Machine-learning estimates, not calculations

| Formula | Symmetry | Case | Theory | Remark | Result |
|---|---|---|---|---|---|
| c-boron nitride | - | Fe–Be complex (Fe_B–Be_B) | ML-predicted DFT-HSE06 | shallow levels aren't counted | E_CBM - E(0/+1) 5.03 eV |
| wurtzite aluminium nitride | P63mc, No. 186 | Mn–Hf complex (Mn_Al–Hf_Al) | estimated DFT-HSE06 | - | binding energy of the complex for Hf_Al[+1] + Mn_Al[+2] ⇌ (Hf_Al-Mn_Al)[+3] (positive if bound) -1.06 eV |
| tetragonal strontium titanium trioxide | I4/mcm, No. 140 | interstitial W diffusion, charge state +2 | surrogate DFT-r2SCAN | - | migration barrier 1.86 eV |
| hexagonal lanthanum sesquioxide | P-3m1, No. 164 | Nb–C complex (Nb_La–C_O) | ML-predicted DFT-HSE06 | shallow levels aren't counted | E(+1/+2) - E_VBM 2.98 eV |
| β-Ga2O3 | C2/m | vacancy of O next to interstitial Li | ML-predicted DFT-HSE06 | - | binding energy of the complex for V_O[0] + Li_i[+1] ⇌ (V_O-Li_i)[+1] (positive if bound) 0.17 eV |
| indium gallium zinc oxide | P2/m, No. 10 | Nb–Ca complex (Nb_Zn–Ca_Zn), ordered alloy | estimated DFT-HSE06 | - | binding energy of the complex for Ca_Zn[0] + Nb_Zn[+2] ⇌ (Ca_Zn-Nb_Zn)[+2] (positive if bound) 0.15 eV |
| hafnium zirconate | Pc, No. 7 | Be–Li complex (Be_i–Li_Zr), ordered alloy | ML-DFT-HSE06 | - | binding energy of the complex for Li_Zr[-3] + Be_i[0] ⇌ (Li_Zr-Be_i)[-3] (positive if bound) 0.7 eV |
| cubic Sc2O3 | Ia-3 | Be on Sc's site next to Mg on Sc's site | ML-estimated DFT-HSE06 | - | binding energy of the complex for EF = Ev + Eg/2 (positive if bound) -0.1 eV |